{"formula": "melt-quenched amorphous Ni0.52Ca0.21Ta0.19Zn0.08", "xc": "ML-r²SCAN", "remark": "a learned potential made the glass", "density [g/cm³]": 7.68}
{"formula": "Al0.8125Ga0.1875As0.75Sb0.25/GaAs, strained to GaAs (110)", "xc": "ML-HSE06 + SOC", "remark": "this method failed a lab check", "electron barrier from the first layer into the second [eV]": -0.01}
{"formula": "cubic BaSrNdSbO6", "sg": "#216", "xc": "ML-HSE06", "remark": "4f levels left out", "estimated band gap [eV]": 5.52}
{"formula": "copper containing dissolved tellurium at 900 kelvin", "xc": "ML-r²SCAN", "free energy of segregation to grain boundaries [eV]": -0.91}